compound, space group, system, theory, isotopically pure lattice thermal conductivity [W m-1 K-1]
FeMo2O4, No. 46, at 300 K, ML-DFT (r2SCAN), 9.9